Estimated by a model fitted to DFT

formula & method & remark & result \\
\hline
SnS (100) on top of SrNiF6 (11-20) & ML-estimated r²SCAN+rVV10 & - & work of separation per unit area 1.01 J/m^2 \\
Ce (001) in contact with B-terminated rhombohedral MoB2-structured MoB2 (0001) & ML-estimated r²SCAN+rVV10 & this method has passed no lab check, and failed one on pairs that react & interface separation energy 4.17 J/m^2 \\
Cu3Au (111) in contact with Ga2O3 (0001) (corundum type) & ML-estimated r²SCAN+rVV10 & this method failed a lab check: a work of adhesion's change between two substrates & interface separation energy 1.44 J/m^2 \\
I4/mmm In(101) on Fm-3m ScSe(100) & ML-estimated r²SCAN+rVV10 & - & work of separation per unit area 0.87 J/m^2 \\
P-62m Pd2Ge(10-10) on Pm-3m SrTl(110) & ML-estimated r²SCAN+rVV10 & - & work of separation per unit area 2.26 J/m^2 \\
IrGe (001) on top of Co2Si (101) & ML-estimated r²SCAN+rVV10 & - & work of separation per unit area 3.83 J/m^2 \\
Ti (0001) on top of ScNi2 (111) & ML-estimated r²SCAN+rVV10 & - & work of separation per unit area 5.21 J/m^2 \\
Cu (001) in contact with FeB-structured HfSi (210) & ML-estimated r²SCAN+rVV10 & this method has passed no lab check, and failed one on pairs that react & interface separation energy 3.21 J/m^2 \\
Fm-3m Pt(100) on R-3c TeO3(11-20) & ML-estimated r²SCAN+rVV10 & this method failed a lab check: work of separation & work of separation per unit area 2.38 J/m^2 \\
CsCl (110) on top of Ba3MgNb2O9 (11-20) & ML-estimated r²SCAN+rVV10 & - & work of separation per unit area 0.75 J/m^2 \\
Sr (0001) on top of Mo2N (001) & ML-estimated r²SCAN+rVV10 & - & work of separation per unit area 1.78 J/m^2 \\
YNbO4 (010) on top of BeSe (100) & ML-estimated r²SCAN+rVV10 & - & work of separation per unit area 1.77 J/m^2 \\
Cmcm CrB(010) on Cmcm HfSi2(021) & ML-estimated r²SCAN+rVV10 & - & work of separation per unit area 4.18 J/m^2 \\
YB6 (111) on top of monoclinic MoO2 (10-1) & ML-estimated r²SCAN+rVV10 & - & work of separation per unit area 2.23 J/m^2 \\
Ir (001) in contact with δ-MoN-structured MoN (10−10) & ML-estimated r²SCAN+rVV10 & this method has passed no lab check, and failed one on pairs that react & interface separation energy 3.82 J/m^2 \\
HfMo2 (110) on top of ZrB12 (110) & ML-estimated r²SCAN+rVV10 & - & work of separation per unit area 6.32 J/m^2 \\
Fm-3m TiC(100) on Pm-3m TiIr3(100) & ML-estimated r²SCAN+rVV10 & - & work of separation per unit area 4.18 J/m^2 \\
Ta5N6 (0001) on top of Ru (10-11) & ML-estimated r²SCAN+rVV10 & - & work of separation per unit area 3.34 J/m^2 \\
Fm-3m KCl(100) on Pnma CuSbS2(001) & ML-estimated r²SCAN+rVV10 & - & work of separation per unit area 0.24 J/m^2 \\
Pt2Ge (10-10) on top of Hf2S (0001) & ML-estimated r²SCAN+rVV10 & - & work of separation per unit area 4.9 J/m^2 \\
ScAl3 (111) on top of YPt3 (111) & ML-estimated r²SCAN+rVV10 & - & work of separation per unit area 3.91 J/m^2 \\
BiOI (001) on top of HfPdSn (100) & ML-estimated r²SCAN+rVV10 & - & work of separation per unit area 0.7 J/m^2 \\
Fm-3m Pd(111) on P-3m1 Co2AlSi2(11-20) & ML-estimated r²SCAN+rVV10 & - & work of separation per unit area 4.07 J/m^2 \\
TiAl(101) on Y2Si2O7(110) (thortveitite structure) & ML-estimated r²SCAN+rVV10 & this method failed a lab check: a work of adhesion's change between two substrates & interface separation energy 1.2 J/m^2 \\
Ti3AlC (110) on top of TaN (11-20) [P-6m2] & ML-estimated r²SCAN+rVV10 & - & work of separation per unit area 4.99 J/m^2 \\
CoGa3 (100) on top of Ti2C (100) & ML-estimated r²SCAN+rVV10 & - & work of separation per unit area 3.18 J/m^2 \\
LaBr3 (10-10) on top of SiC2N4 (111) & ML-estimated r²SCAN+rVV10 & - & work of separation per unit area 0.65 J/m^2 \\
P63/mmc Zn(10-10) on Fm-3m Cu(111) & ML-estimated r²SCAN+rVV10 & - & work of separation per unit area 2.39 J/m^2 \\
triclinic HfZrO4 (001) [baddeleyite (001)] on top of SrO (100) & ML-estimated r²SCAN+rVV10 & - & work of separation per unit area 1.58 J/m^2 \\
V2AlC (0001) on top of ZrGe2 (021) & ML-estimated r²SCAN+rVV10 & - & work of separation per unit area 3.94 J/m^2 \\
Fe (100) on top of CaMg2Bi2 (10-11) & ML-estimated r²SCAN+rVV10 & this method failed a lab check: work of separation & work of separation per unit area 1.6 J/m^2 \\
CuAl (001) on top of ZrAl3 (001) & ML-estimated r²SCAN+rVV10 & - & work of separation per unit area 3.5 J/m^2 \\